LaY$_4$Pt$_5$ [P4/mmm]
functional: ML-DFT-r2SCAN
bulk over shear modulus: 3.09